Every entry in this file is a machine-learned estimate of what the listed functional would return, not a calculated or measured result. Some random noise has been added.

With exchange and correlation described by ML-estimated HSE06, the defect-defect binding energy for Pd at an interstitial site and one P atom in place of a host Si atom in adjacent positions in the SiGe (F-43m) lattice (remark: all defects neutral) is 0.9 eV.
For the Mo2B/Si(001) interface with Sn at a site normally held by Si (remark: an idealized interface), the ML-estimated r2SCAN dopant segregation energy is -0.5 eV.
The ML-estimated HSE06 prediction for the pairwise binding energy of Si2N2O (Cmc21) containing the Sc-on-N substitution and the Se-on-O substitution as nearest neighbours (remark: all defects neutral) is about 0.0 eV.
The ML-estimated r2SCAN value of the dopant segregation energy (positive if the dopant prefers the semiconductor interior to every interface site) for the Ni_i defect at the Si(001) face beneath a layer of NiSb (remark: an idealized interface) is -1.6 eV.
The ML-estimated HSE06 prediction for the association energy (energy released on pairing, with all species neutral) of the 1NN complex of the Al_Ge substitutional defect with one Sr atom in place of a host Si atom in SiGe is about 1.2 eV.
Going by ML-estimated HSE06, the binding energy (cost of moving the two defects far apart, all species neutral) for a substitutional Re atom next to the Cr_Si substitutional defect in Si (Fd-3m) should be about 1.7 eV.
Using ML-estimated r2SCAN, we find that the solute segregation energy (energy with the dopant at its preferred interface site less that with it in the semiconductor) for a single Ni interstitial at the interface of SiGe(001) with an overlayer of amorphous SrO (remark: an idealized interface; a learned potential made the glass) is -0.1 eV.
Checked the ML-estimated r2SCAN relaxed work of separation (cost per unit area of detaching the film, with the impurity on the more favourable face) for the interface between Be(0001) and YB2(10-11) (aluminium diboride structure) containing a sheet density of 2.5e14 N atoms per cm² (remark: not checked against measurements) and got 2.38 J/m2.
If you need the pair binding energy for substitutional Nb on the Mo site paired with substitutional Si on the Mo site at nearest-neighbour distance in monolayer MoSe2 (remark: all defects neutral), ML-estimated HSE06 gives 0.7 eV.
Density functional theory with ML-estimated HSE06 puts the defect-pair binding energy for one B atom in place of a host Si atom and one Pd atom in place of a host Si atom in adjacent positions in the 3C-SiC lattice (remark: all defects neutral) at 1.1 eV.
